# Approximate values from a learned model

cubic HfO2(110)/Ba2TiO4(001) interface by ML-r²SCAN+rVV10 with HSE06 band edges => valence band offset (HfO2 relative to Ba2TiO4) 0.40 eV
P42/mnm MgF2(110) on P63/mmc Sc2O2S(0001) by ML-r²SCAN+rVV10 with HSE06 band edges => valence band offset (MgF2 relative to Sc2O2S) -4.80 eV
NaCl(100)/PdSe(001) interface by ML-r²SCAN+rVV10 with HSE06 band edges => valence band offset (NaCl relative to PdSe) -2.81 eV
Pm-3m KMgH3(110) on Pbcn MgNb2O6(010) by ML-r²SCAN+rVV10 with HSE06 band edges => valence band offset (KMgH3 relative to MgNb2O6) 2.05 eV
MgI2(0001)/Cs2PtC2(10-10) interface by ML-r²SCAN+rVV10 with HSE06 band edges => valence band offset (MgI2 relative to Cs2PtC2) -4.07 eV
LaOBr(001)/ZnF2(100) interface by ML-r²SCAN+rVV10 with HSE06 band edges => valence band offset (LaOBr relative to ZnF2) 2.39 eV
KMgF3(100)/In2Se3(10-10) interface by ML-r²SCAN+rVV10 with HSE06 band edges => valence band offset (KMgF3 relative to In2Se3) -3.85 eV
Cu2ZnGeS4(001)/RuSb2(010) interface by ML-r²SCAN+rVV10 with HSE06 band edges => valence band offset (Cu2ZnGeS4 relative to RuSb2) -0.03 eV
AgAuF4(110)/YFeO3(110) interface by ML-r²SCAN+rVV10 with HSE06 band edges => valence band offset (AgAuF4 relative to YFeO3) -0.40 eV
tetragonal ZrO2(001)/MgAl2O4(110) interface, fit 2 by ML-r²SCAN+rVV10 with HSE06 band edges => valence band offset (ZrO2 relative to MgAl2O4) -0.14 eV
ThOTe(001)/tetragonal BaTiO3(110) interface, fit 2 by ML-r²SCAN+rVV10 with HSE06 band edges => valence band offset (ThOTe relative to BaTiO3) 1.70 eV
LiF(100)/Si3As4(10-10) (P6_3/m) interface by ML-r²SCAN+rVV10 with HSE06 band edges => valence band offset (LiF relative to Si3As4) -5.37 eV
P42/mnm ZnF2(110) on F-43m NbRuSb(110) by ML-r²SCAN+rVV10 with HSE06 band edges => valence band offset (ZnF2 relative to NbRuSb) -4.59 eV
F-43m BeSe(110) on P63/mmc WSe2(0001) by ML-r²SCAN+rVV10 with HSE06 band edges => valence band offset (BeSe relative to WSe2) -1.33 eV
BaZrO3(110)/monoclinic BiVO4(010) interface by ML-r²SCAN+rVV10 with HSE06 band edges => valence band offset (BaZrO3 relative to BiVO4) -0.19 eV
Fd-3m MgAl2O4(100) on F-43m CdTe(110) by ML-r²SCAN+rVV10 with HSE06 band edges => valence band offset (MgAl2O4 relative to CdTe) -3.40 eV